Learned estimates of DFT results for known or invented materials (not calculations)

With ML-HSE06 + SOC, we obtain for AlxGa1−xP (x = 0.25)/AlxGa1−xP (x = 0.625), strained to AlAs0.125P0.875 (110) (remark: this method failed a lab check) a barrier height for electrons going from Al0.25Ga0.75P to Al0.625Ga0.375P of -0.2 eV.
With ML-r2SCAN, we obtain for Zr6PTe2 [P-62m] an estimated band-gap energy of 0.0 eV.
With ML-r2SCAN with hybrid band edges, we obtain for InGaAs2 with an a-Al0.6P0.4O1.9 overlayer (remark: a learned potential made the glass; this method failed a lab check) a ΔEc (Al0.6P0.4O1.9 relative to InGaAs2) of 4.4 eV.
Calculations on Hg0.6875Zn0.25Cd0.0625Te/Hg0.625Mg0.375Se0.75Te0.25, strained to CdTe (110) with ML-HSE06 + SOC (remark: this method failed a lab check) yield a barrier height for holes going from Hg0.6875Zn0.25Cd0.0625Te to Hg0.625Mg0.375Se0.75Te0.25 of 0.5 eV.
Calculations on InxGa1−xAs (x = 0.75)/AlxGa1−xAs (x = 0.4375), strained to InP (001) with ML-HSE06 + SOC (remark: this method failed a lab check) yield a barrier height for holes going from In0.75Ga0.25As to Al0.4375Ga0.5625As of 0.1 eV.
Calculations on Ir2Ta [Pmmn] with ML-r2SCAN yield an elastic shear modulus of 133 GPa.
Calculations on a (001)-oriented AuBi7Ge8S20 surface [Cm] with ML-r2SCAN+rVV10 yield an E_surf of 0.2 J m-2.
Calculations on tetragonal CuBS2(103) on a rhombohedral Bi2Te3(0001) substrate with ML-r2SCAN+rVV10 with HSE06 band edges yield a barrier height for holes going from CuBS2 to Bi2Te3 of -0.2 eV.
Calculations on a-TiO2-B2O3-SiO2 (molar ratio 80.9:12.4:6.7) with ML-r2SCAN with HSE06's shift (remark: a learned potential made the glass; this method failed a lab check) yield an estimated optical gap E_opt from Tauc extrapolation of 4.1 eV.
Calculations on a neutral O vacancy defect in NbTa3Al4Na8O20 [P2_1/m] (O-rich limit) with ML-r2SCAN yield a defect formation enthalpy ΔHf of 6.2 eV.
With ML-r2SCAN, we obtain for a (120)-oriented AlAc3O6 surface [Pna2_1] an ionization potential of 4.3 eV.
Calculations on an Os(0001) contact to 1L α-In2Se3 (tetrahedral In down) with ML-r2SCAN+rVV10 yield a rigid work of separation of 2.6 J m-2.